Calculated results with some random noise added

crystal; symmetry; case; functional; remark; result
α-Al2O3; R-3c; C on O's site; approximate hybrid DFT (HSE06); "C_O(+6) may not be converged; C_O(+4) may not be converged"; (6+/4+) CTL above the VBM 1.2 eV
rutile TiO2; P42/mnm, tetragonal; N diffusing interstitially, +3 charge state; approximate DFT (r2SCAN); -; migration barrier for 3D percolation 1.16 eV
monoclinic ZrO2; P21/c; Ga on Zr's site next to La on Zr's site; approximate hybrid DFT (HSE06); -; E_b for Ga_Zr′ + La_Zr′ ⇌ (Ga_Zr-La_Zr)′′ (isolated defects minus complex) -0.04 eV
ordered Hf0.5Zr0.5O2; Pc, monoclinic; Y–Mg defect pair (Y_Zr–Mg_Hf), an ordered alloy; approximate hybrid DFT (HSE06); "the host may rearrange around Mg_Hf–Y_Zr(+1); the host may rearrange around Mg_Hf–Y_Zr(0)"; (+/0) CTL above the VBM 0.62 eV
monoclinic HfO2; P21/c; Ba on Hf's site next to Ba on Hf's site; approximate hybrid DFT (HSE06); a lower state of Ba_Hf–Ba_Hf(+1) may be missing; (+/0) CTL above the VBM 1.22 eV
tetragonal GeO2; -; vacancy–Si defect pair (v_Ge–Si_Ge); approximate hybrid DFT (HSE06); "Si_Ge–v_Ge(-4) may not be converged; Si_Ge–v_Ge can rearrange into a lower defect; v_Ge(-4) may not be converged; v_Ge can rearrange into a lower defect"; E_b for Si_Ge× + v_Ge′′′′ ⇌ (Si_Ge-v_Ge)′′′′ (isolated defects minus complex) 0.43 eV
c-Si; -; Cu–Ga defect pair (Cu_i–Ga_Si); approximate hybrid DFT (HSE06); -; E_b for neutral defects (isolated defects minus complex) 1.8 eV
bixbyite In2O3; -; O–H defect pair (O_i–H_i); approximate hybrid DFT (HSE06); -; (2+/+) CTL below the CBM 2.29 eV
A-La2O3; -; O–Y defect pair (O_i–Y_La); approximate hybrid DFT (HSE06); the host may rearrange around O_i(+2); E_b for Fermi level at the host's own trapped hole's level (isolated defects minus complex) 0.56 eV
zinc-blende GaSb; F-43m; Zn on Ga's site next to a vacancy of Sb; approximate hybrid DFT (HSE06); "the host may rearrange around Zn_Ga–v_Sb(-2); v_Sb(-1) can rearrange into a lower defect; v_Sb can rearrange into a lower defect"; E_b for Zn_Ga′ + v_Sb′ ⇌ (Zn_Ga-v_Sb)′′ (isolated defects minus complex) 0.17 eV
wurtzite AlN; P63mc, hexagonal; vacancy–Zr defect pair (v_Al–Zr_Al); approximate hybrid DFT (HSE06); v_Al can rearrange into a lower defect; E_b for Fermi level in the middle of the gap (isolated defects minus complex) 1.98 eV
zincblende AlAs; F-43m, cubic; diffusion of Al-site Fe via Al vacancies, -3 charge state, unpaired electrons: 5; approximate hybrid DFT (HSE06); -; migration barrier for 3D percolation 1.4 eV